Learned estimates of DFT results (not first-principles results)

When a (001)-oriented surface of vanadium cobalt silicide V3Co9Si4 (space group #6) is calculated with ML-RPBE, the ΔE_ads(OH) at the RPBE level is -0.5 eV.

We ran ML-r2SCAN on the (100) surface of SrPtSb2 (space group P4/nmm) and found that its ΔE_ads(H2O) at the r²SCAN level is -0.8 eV.

When a (0001)-oriented surface of Mg-Cu-Au compound MgCu3Au2 (space group #155) is calculated with ML-RPBE, the ΔE_ads(OH) at the RPBE level is -0.3 eV.

We ran an ML model of the study of adsorption in HSE06+D4 (starting from r2SCAN+rVV10's structures) on the (100) surface of MgAl2O4 (space group Fd-3m) and found that its ΔE_ads of S (HSE06-D4) is 0.7 eV.

We ran an ML model of the study of adsorption in HSE06+D4 (starting from r2SCAN's structures) on the (110) surface of Al3MgAg4 (space group P4/mmm) and found that its ΔE_ads of O (HSE06-D4) is -1.3 eV.

We ran an ML model of the study of adsorption in HSE06+D4 (starting from r2SCAN's structures) on a (100)-oriented surface of scandium rhenium carbide Sc5Re2C7 (space group #118) and found that its ΔE_ads of N (HSE06-D4) is -2.0 eV.

When a (010)-oriented surface of Sr-Sn-Pd-Rh compound Sr6Sn2Pd7Rh (space group #63) is calculated with ML-RPBE, the DFT-RPBE adsorption energy E_ads of H is -0.4 eV.

When a (100)-oriented surface of Mg5Zn10Se12S3 (space group #119) is calculated with ML-r2SCAN, the energy of hydrogen adsorption with the regularized-restored SCAN (r²SCAN) functional is 1.6 eV.

We ran ML-RPBE on a (110)-oriented surface of iron rhodium telluride FeRhTe2 (space group #26) and found that its ΔE_ads(OH) at the RPBE level is 0.6 eV.

We ran ML-r2SCAN on a (100)-oriented surface of Y-Cu-Au compound Y6CuAu5 (space group #65) and found that its ΔE_ads(NH3) at the r²SCAN level is -1.0 eV.

When a (100)-oriented surface of LiAlB4C4 (space group #64) is calculated with ML-r2SCAN, the energy of oxygen adsorption with the regularized-restored SCAN (r²SCAN) functional is 0.1 eV.

When a (2-1-16)-oriented surface of CuGe2Sb2 (space group #146) is calculated with ML-RPBE, the DFT-RPBE adsorption energy E_ads of H is 0.0 eV.